Machine-learning estimates, not calculations

| Crystal | Theory | Remark | Work of separation [J/m²] |
|---|---|---|---|
| interface between Sb(0001) and Ta2O5(111) (B-type pentoxide type) | ML-r2SCAN+rVV10 | this method failed a lab check: a work of adhesion's change between two substrates | 0.29 |